# Output of a DFT surrogate for real and hypothetical materials

BeZnMg14O16 (P-1) by ML-r2SCAN+U => shear modulus μ 130 GPa
Sc2ZrC2 (R-3m) by ML-r²SCAN => shear modulus μ 57 GPa
BaPd3Si5 (Pmmn) by ML-r²SCAN => shear modulus μ 46.0 GPa
Ti3Fe4O12 (P1) by ML-r²SCAN => shear modulus μ 75 GPa
Y2NiSn (P21/m) by ML-r²SCAN => shear modulus μ 36.4 GPa
Gd6O7Se2 (P-3m1) by ML-r²SCAN => shear modulus μ 56 GPa
Au5Pb2TcO12 (Cm) by ML-r2SCAN+U => shear modulus μ 19.4 GPa
C17H19NO3 (P21) by ML-r2SCAN+rVV10 => shear modulus μ 5.1 GPa